| Compound | Symmetry | Method | Result |
|---|---|---|---|
| HoPt$_4$B | P6/mmm | ML-r²SCAN | electron-phonon resistivity at 300 K 31.0 μΩ-cm |
| Os$_2$Cu$_3$Al | P4/mmm | ML-r²SCAN | ΔE$_f$ 0.03 eV/atom |
| (0 1 0)-oriented Ge$_2$Te surface | Cmcm | ML-r2SCAN+rVV10 | workfunction 4.39 eV |
| GdAgV$_4$O$_{12}$ | P$\bar{1}$ | ML-HSE06 | predicted energy gap 3.10 eV |